Estimated by a model fitted to DFT

{"formula": "β-Ga2O3", "case": "one Al atom in place of a host Ga atom and the P_O substitutional defect side by side", "xc": "ML-predicted HSE06", "pair binding energy at total charge -1 [eV]": -0.27}
{"formula": "zinc-blende ZnS", "case": "Co_int [+1]", "xc": "ML-estimated r2SCAN", "hopping barrier for long-range diffusion [eV]": 0.63}
{"formula": "4H-SiC", "case": "complex of interstitial fluorine and an extra, interstitial nitrogen atom", "xc": "ML-HSE06", "E_B (neutral) [eV]": 2.77}
{"formula": "zinc-blende InP", "sg": "F-43m", "case": "As_In-As_In pair", "xc": "surrogate HSE06", "remark": "shallow levels aren't counted", "transition level above valence band (+2/+1) [eV]": 0.89}
{"formula": "silicon", "case": "complex of interstitial O and an interstitial Fe atom at nearest-neighbour separation", "xc": "ML-HSE06", "binding energy at E_F = the valence band's top [eV]": 0.44}
{"formula": "rutile GeO2", "case": "Na on Ge's site next to Te on O's site", "xc": "ML-estimated HSE06", "remark": "shallow levels aren't counted", "ε(+3/+2) above the valence band maximum [eV]": 1.05}
{"formula": "zircon, ZrSiO4", "case": "interstitial La with charge +3", "xc": "ML-predicted r2SCAN", "long-range migration barrier [eV]": 1.27}
{"formula": "fluorite CeO2", "case": "B on Ce's site next to interstitial Ni", "xc": "ML-predicted HSE06", "remark": "shallow levels aren't counted", "thermodynamic charge transition level (+4/+3) from the valence band [eV]": 0.56}
{"formula": "zinc-blende GaAs", "sg": "F-43m", "case": "Cl_As-Li_i complex", "xc": "ML-HSE06", "binding energy for all-neutral constituents [eV]": 0.28}
{"formula": "rock-salt MgO", "case": "complex of N at an O site and interstitial Cu", "xc": "ML-estimated HSE06", "complex binding energy for total charge +3 [eV]": -0.17}
{"formula": "GaP", "sg": "F-43m", "case": "interstitial Ta atoms carrying total charge +2, zinc-blende", "xc": "ML-estimated r2SCAN", "migration barrier [eV]": 1.69}
{"formula": "monoclinic HfO2", "case": "Ba on Hf's site next to interstitial Hf", "xc": "ML-predicted HSE06", "remark": "shallow levels aren't counted", "transition level above valence band (+1/0) [eV]": 4.21}
{"formula": "monoclinic ZrO2", "case": "single As atom replacing Zr immediately neighbouring substitutional Hf on the Zr site", "xc": "ML-predicted HSE06", "E_B (neutral) [eV]": 0.01}
{"formula": "diamond-cubic Ge", "case": "1NN complex of Zn on the Ge sublattice with an interstitial K atom", "xc": "estimated HSE06", "neutral complex dissociation energy [eV]": 1.46}
{"formula": "quartz (SiO2)", "sg": "P3221", "case": "C on Si's site next to Te on O's site", "xc": "surrogate HSE06", "binding energy (positive if they attract) (between neutral defects) [eV]": 1.73}
{"formula": "A-type La2O3", "case": "1NN complex of the Ni_La substitutional defect with interstitial Mn", "xc": "ML-HSE06", "binding energy of the neutral pair [eV]": 3.46}
{"formula": "rutile SnO2", "sg": "P42/mnm", "case": "complex of gallium substituting for tin and an extra, interstitial iron atom", "xc": "estimated HSE06", "binding energy (positive if they attract) (Ga_Sn(-1) + Fe_i(+3) → Ga_Sn–Fe_i(+2)) [eV]": 2.02}
{"formula": "rhombohedral perovskite LaAlO3", "case": "complex of substitutional sodium on the aluminum sublattice and a vacancy on the oxygen site", "xc": "surrogate HSE06", "binding energy (positive if they attract) (Na_Al(0) + v_O(+2) → Na_Al–v_O(+2)) [eV]": 1.1}
{"formula": "cubic Sc2O3", "sg": "Ia-3", "case": "Cu at an interstitial site immediately neighbouring the Co_i defect", "xc": "ML-estimated HSE06", "remark": "shallow levels aren't counted", "ε(+4/+3) above the valence band maximum [eV]": 1.76}
{"formula": "wurtzite GaN", "case": "substitutional Cu on the Ga site adjacent to the Si_Ga substitutional defect", "xc": "surrogate HSE06", "binding energy of the pair in charge state 0 [eV]": 0.63}
{"formula": "bixbyite In2O3", "case": "La on In's site next to Mg on In's site", "xc": "ML-predicted HSE06", "remark": "shallow levels aren't counted", "ε(0/-1) above the valence band maximum [eV]": 1.01}
{"formula": "hafnon, HfSiO4", "case": "single Fe atom replacing Si immediately neighbouring the C_Si substitutional defect", "xc": "ML-estimated HSE06", "defect-pair binding energy for C_Si(-2) + Fe_Si(-2) → C_Si–Fe_Si(-4) [eV]": -0.57}
{"formula": "α-Al2O3", "case": "nearest-neighbor pair of an O interstitial and a S atom occupying an O site", "xc": "ML-predicted HSE06", "remark": "shallow levels aren't counted", "transition level above valence band (0/-2) [eV]": 4.48}
{"formula": "β-Si3N4", "case": "K_Si-Fe_i complex", "xc": "ML-predicted HSE06", "reaction energy gain for K_Si(+1) + Fe_i(+1) → K_Si–Fe_i(+2) [eV]": 1.96}
{"formula": "SiGe, ordered as zinc blende (the real alloy is random)", "case": "1NN complex of the Be-on-Si substitution with the V_Si defect", "xc": "surrogate HSE06", "pair binding energy for a Fermi level at mid-gap [eV]": 0.01}
{"formula": "LiTaO3", "case": "H in interstitial configuration in the -1 charge state, rhombohedral", "xc": "estimated r2SCAN", "migration barrier [eV]": 0.71}
{"formula": "2H-WSe2", "case": "F on the Se sublattice in the first coordination shell of the P_W substitutional defect", "xc": "estimated HSE06", "association energy for F_Se(+1) + P_W(-1) → F_Se–P_W(0) [eV]": 1.04}
{"formula": "cuprite Cu2O", "case": "nearest-neighbor pair of Si at a Cu site and substitutional La on the Cu sublattice", "xc": "surrogate HSE06", "binding energy (positive if they attract) (La_Cu(0) + Si_Cu(+1) → La_Cu–Si_Cu(+1)) [eV]": 0.88}
{"formula": "2H-WS2", "sg": "P63/mmc", "case": "P_W-P_W complex", "xc": "ML-estimated HSE06", "pair binding energy (P_W(-1) + P_W(0) → P_W–P_W(-1)) [eV]": 0.11}
{"formula": "AlN", "sg": "P63mc", "case": "vacancy-mediated Mn diffusion, wurtzite, on Al's site, paired with a vacancy of Al, charge +1", "xc": "ML-HSE06", "activation energy for migration [eV]": 2.85}
{"formula": "zinc-blende GaSb", "case": "complex of scandium on the gallium site and a missing gallium atom", "xc": "ML-predicted HSE06", "remark": "shallow levels aren't counted", "E(-1/-2) − E_VBM [eV]": 0.32}
{"formula": "cubic AlAs", "case": "C_Al-Ge_Al pair", "xc": "ML-predicted HSE06", "binding energy, neutral complex from neutral partners [eV]": 0.99}